compound & symmetry & system & functional & remark & (1+/0) defect level above the top of the valence band [eV] \\
\hline
K3BP2 & P4/mbm & S_P defect & ML-r2SCAN with HSE06 band edges & further charges may be stable & 1.77 \\